{"compound": "CrRbF₆", "space_group": "R-3", "method": "ML-r²SCAN+U", "mh* (DOS) [m0]": 16}
{"compound": "In₂Cs₃As₃", "space_group": "P2₁/m", "method": "ML-r²SCAN+rVV10", "mh* (DOS) [m0]": 2.3}
{"compound": "PrTiO2N", "space_group": "Imma", "method": "ML-r2SCAN", "mh* (DOS) [m0]": 1.5}
{"compound": "CdTh₂P₂O₂", "space_group": "P-1", "method": "ML-r2SCAN", "mh* (DOS) [m0]": 1.3}